Estimated by a model fitted to DFT

* I-42d CuGaS2(101) on Fm-3m Na2O(110): ML-predicted r²SCAN+rVV10 work of separation 0.9 J/m²
* cubic LaCd(110) deposited on B2 SmRh(110): ML-predicted r²SCAN+rVV10 work of separation 2.1 J/m²
* I4/mcm Pt3Ge(101) on Cmc21 Si2N2O(100): ML-predicted r²SCAN+rVV10 (remark: this method failed a lab check: work of separation) work of separation 2.3 J/m²
* cubic HfPdSn(110) deposited on α-CaF₂(110): ML-predicted r²SCAN+rVV10 work of separation 1 J/m²
* face-centered cubic Pd(110) deposited on cubic TiW(100) [bcc (100)]: ML-predicted r²SCAN+rVV10 work of separation 5.3 J/m²
* Ag(111)/TiAl-terminated Ti₃AlC(001) stack: ML-predicted r²SCAN+rVV10 (remark: this method has passed no lab check, and failed one on pairs that react) work of separation 2.4 J/m²
* fcc Cu(110) deposited on MgCu2-type HfMo₂(110): ML-predicted r²SCAN+rVV10 work of separation 3.9 J/m²
* I4/mcm Nb5Si3(101) on Pnnm RuP2(010): ML-predicted r²SCAN+rVV10 (remark: this method failed a lab check: work of separation) work of separation 3.6 J/m²
* tetragonal Sn(100) deposited on cubic Co₃O₄(110): ML-predicted r²SCAN+rVV10 (remark: this method failed a lab check: work of separation) work of separation 1.8 J/m²
* tetragonal YB₄(100) deposited on cubic Cs₂PtCl₆(110): ML-predicted r²SCAN+rVV10 (remark: this method failed a lab check: work of separation) work of separation 1.2 J/m²
* P6/mmm YbSi2(10-11) on Pm-3m NiAl(111): ML-predicted r²SCAN+rVV10 work of separation 3 J/m²
* hexagonal Ru₂B₃(101̄2) deposited on tetragonal MnF₂(100): ML-predicted r²SCAN+rVV10 (remark: this method failed a lab check: work of separation) work of separation 1.1 J/m²
* tetragonal TeO₂(110) deposited on M-GdNbO₄(221̄): ML-predicted r²SCAN+rVV10 work of separation 1.2 J/m²
* rhombohedral MoB₂(101̄1) deposited on cubic CdS(110): ML-predicted r²SCAN+rVV10 (remark: this method failed a lab check: work of separation) work of separation 2 J/m²
* P3221 SiO2(10-11) on Pm-3m RbAu(110): ML-predicted r²SCAN+rVV10 work of separation 1.4 J/m²